a (210)-oriented K<sub>5</sub>Np<sub>3</sub>O<sub>12</sub> surface (Pnma, orthorhombic) was studied in ML-r2SCAN, where its specific surface energy equals 0.5 J m⁻². Interstitial Se in Sr3SeS2 (P-3m1) was studied in ML-r2SCAN with HSE06 band edges (remark: further charges may be stable), where its trap level E<sub>t</sub> − E<sub>v</sub> (0/+) equals 0.5 eV. Within ML-PBEsol, the (10-11) surface of Tb5Zn4Tl (R-3m) is found to have a specific surface energy of 1.3 J m⁻². Within ML-r2SCAN with HSE06 band edges, ScGa2 on 4H-SiC(000-1) (remark: this method failed a lab check) is found to have an electron Schottky barrier of 1.3 eV.